Estimates, from a fitted model

ML-estimated fundamental gap [electron volts]
Ba0.04Sr0.96Al2Si2O8: 7.1
PrYbS$_{3}$: 1.7
GdFe$_{2}$CsO$_{5}$: 2.1
NiH$_{4}$N$_{2}$O$_{8}$: 3.7
Ti$_{0.94}$Mg$_{0.06}$O$_{2}$: 3.2
FeN$_{4}$Se$_{0.24}$S$_{3.76}$Cl$_{3}$: 2.4
CuGa0.94Sn0.06S2: 2.3
RuGa$_{0.3}$As$_{0.7}$Se (P2$_{1}$/c, No. 14): 0.8